LiZr₄Mn₈N₆ in Amm2 was studied in ML-r²SCAN, where its formation enthalpy equals -0.95 eV atom⁻¹. Lu(ClO₄)₃·3H₂O in P1̄ was studied in ML-r2SCAN+rVV10, where its bulk modulus K equals 24.2 GPa.